# Approximate values from a learned model for known or invented materials

compound & theory & remark & result \\
\hline
non-crystalline Si$_{0.64}$La$_{0.19}$Ca$_{0.17}$O$_x$ & ML-HSE06 & a learned potential made the glass & estimated energy gap including band tails 5.70 eV \\
non-crystalline silicon aluminum oxynitride (Si$_{0.82}$Al$_{0.18}$O$_{1.163}$N$_{0.498}$) & ML-r2SCAN & a learned potential made the glass & estimated energy gap including band tails 3.89 eV \\
non-crystalline S$_{0.58}$As$_{0.42}$ & ML-HSE06 & a learned potential made the glass & estimated energy gap excluding band tails 2.66 eV \\
amorphous Si85Ti15 oxynitride with 40% N & ML-HSE06 & a learned potential made the glass & estimated energy gap including band tails 3.01 eV \\
non-crystalline Te$_{0.64}$Ga$_{0.36}$ & ML-r2SCAN+D3 & a learned potential made the glass & estimated energy gap excluding band tails 1.21 eV \\
amorphous Si56La25Ti19 oxide & ML-HSE06 & a learned potential made the glass & estimated energy gap including band tails 4.82 eV \\
amorphous Ge28Si12S60 & ML-r2SCAN+D3 & a learned potential made the glass & estimated energy gap excluding band tails 2.29 eV \\
non-crystalline tellurium titanium oxynitride (Te$_{0.62}$Ti$_{0.38}$O$_{1.042}$N$_{0.639}$) & ML-r2SCAN & a learned potential made the glass & estimated energy gap including band tails 1.70 eV \\